Estimated by a model fitted to DFT

Within surrogate r2SCAN, gold interstitial migration in monoclinic HfO₂ (singly positive) is found to have a migration barrier of 2.41 eV. N migration by the interstitial mechanism in SiO2 (P3221) (α-quartz, charge +3) was studied in estimated r2SCAN, where its migration barrier equals 1.46 eV. Palladium interstitial migration in garnet Al₅Y₃O₁₂ (triply positive) was studied in surrogate r2SCAN, where its migration barrier equals 1.03 eV. Within surrogate r2SCAN, tantalum interstitial migration in zircon-type ZrSiO₄ (triply positive) is found to have a migration barrier of 0.59 eV. Within ML-estimated r2SCAN, diffusion of the P(Mg)-V(Mg) complex in magnesium oxide MgO (singly positive) is found to have a migration barrier of 2.99 eV. Within ML-predicted r2SCAN, P migration by the vacancy mechanism in TaC (Fm-3m) (rock-salt, on C's site, paired with a vacancy of C) is found to have a migration barrier of 3.75 eV. Zirconium interstitial migration in Si (singly positive) was studied in ML-HSE06, where its migration barrier equals 2.42 eV. Nitrogen interstitial migration in rhombohedral TaLiO₃ (singly negative) was studied in surrogate r2SCAN, where its migration barrier equals 0.98 eV.